| compound | space group | system | functional | remark | result |
|---|---|---|---|---|---|
| Zr2Ir3AlGe | R3m | - | ML-r2SCAN meta-GGA | - | bulk modulus B_0 200 GPa |
| CuSbP2 | Pna2_1 | - | ML-r2SCAN+rVV10 | - | bulk modulus B_0 78 GPa |
| Sr2Cu(PO4)2 | C2/m | - | ML-r2SCAN and HSE06 | - | static dielectric constant κ 6.7 |
| LaOF(001)/TlSe(211) junction | - | - | ML-r2SCAN+rVV10 with HSE06 band edges | - | valence band offset (LaOF relative to TlSe) -2.04 eV |
| ML ZrSe3/As(0001) interface | - | - | ML-r2SCAN+rVV10 | - | unrelaxed work of adhesion 0.35 J/m^2 |
| junction between CaSnO3 and BaGe0.75Hf0.25O3 (substrate: Ba0.5Pb0.5HfO3(001)) | - | - | an ML model of a dielectric-dependent hybrid + spin-orbit coupling | this method failed a lab check | valence band offset (CaSnO3 relative to BaHf0.25Ge0.75O3) -0.68 eV |
| Mo5AlSi2 | I4/mcm | - | ML-r2SCAN meta-GGA | - | ħω_p 3.97 eV |
| Na4IV2O7·2H2O | P-4 | neutral O vacancy, O-rich | ML-r2SCAN+rVV10 | - | formation enthalpy 2.83 eV |
| MgSiO3 | C2/c | neutral vacancy on the O sublattice, O-rich regime | ML-r2SCAN meta-GGA | - | formation enthalpy 6.03 eV |
| Rh(001) on Si-terminated Ti3SiC2(0001) | - | - | ML-r2SCAN+rVV10 | this method failed a lab check | W_sep 5.44 J/m^2 |
| HfAlZn14Rh4 | P1 | - | ML-r2SCAN meta-GGA | - | bulk modulus B_0 134 GPa |
| Cd3Cu2Ir | Fd-3m | - | ML-r2SCAN meta-GGA | - | formation enthalpy -0.04 eV/atom |
| junction between Al0.75Ga0.25As0.375Sb0.625 and InP (substrate: InP(001)) | - | - | ML-HSE06 + spin-orbit coupling | this method failed a lab check | conduction band offset (InP relative to Al0.75Ga0.25As0.375Sb0.625) -0.69 eV |
| ZnPtCl6 | C2 | - | ML-r2SCAN+rVV10 | - | conduction-band effective mass 2.69 mₑ |
| AlGaHfOx glass (Al:Ga:Hf = 55:26:19) | - | - | ML-r2SCAN meta-GGA | a learned potential made the glass | dielectric constant κ (static) 11.2 |
| LaZn4 in contact with Ga2AsSb(110) | - | - | ML-r2SCAN meta-GGA | - | interface energy -0.01 J/m^2 |